Approximate values: calculated results with some random noise added.

The short answer is that the approximate r²SCAN energy to transfer the dopant from the GaAs interior to the interface for the In-on-Al or In-on-Ga substitutional defect at the interface of AlAs on (001) GaAs (1.56·10¹⁴ at./cm²) is about -0.06 eV.
Applied to Al for Si in the film (site 7, with 7 Ti and 3 Si as neighbours) at a contact of amorphous Ti0.50Si0.50 on Si, sample 6, approximate r²SCAN (VASP, unrelaxed, k points: 4) gives the n-SBH change as 0.11 eV.
Within approximate r²SCAN, the relative energy (N site in bulk-like GaN vs. main interface site) for Sb in place of N at the interface of AlN on GaN(0001) (2.85×10¹⁴ per cm²) comes to about 0.0 eV.
For crystalline Ta3ZrN4 on amorphous ZrO2 (remark: a learned potential made the glass), the unrelaxed Wad expected from approximate r²SCAN is about 0.79 J/m2.
If you need the energy to transfer the dopant from the Si₀.₅Ge₀.₅ interior to the interface for selenium substituted for germanium or silicon at the interface of Si₀.₅Ge₀.₅ grown on Si(001) (1.69·10¹⁴ at./cm²) (remark: the alloy is an ordered stand-in), approximate r²SCAN gives 0.0 eV.
[approximate HSE06] The energy to transfer the dopant from the In₀.₅Ga₀.₅P interior to the interface for S in place of As or P at the interface of In0.5Ga0.5P on GaAs(001) (1.56×10¹⁴ per cm²) is about 0.0 eV.
Turning to thallium substituted for germanium or silicon at the interface of Si₀.₇₅Ge₀.₂₅ grown on Si(001) (0.84·10¹⁴ at./cm²) (remark: the alloy is an ordered stand-in), the approximate r²SCAN interfacial segregation energy (Si bulk reference) amounts to -0.09 eV.
What does approximate HSE06 give for the metastable donor ionization energy (1+/0) of the Hᵢ-Hᵢ associate in monoclinic zirconium(IV) oxide? 2.8 eV.
We consider Mg on Hf's site next to W on Hf's site in HfZrO4 (Pc, an ordered alloy), for which the approximate HSE06 (1−/2−) double acceptor level above the valence band is 3.51 eV.
Note on As for Si in plane 3 (site 4, with 4 Si as neighbours) at a contact of amorphous Ti0.50Si0.50 on Si, sample 26: n-SBH change with approximate r²SCAN (Ansatz, unrelaxed, k points: 4) is about -0.1 eV.
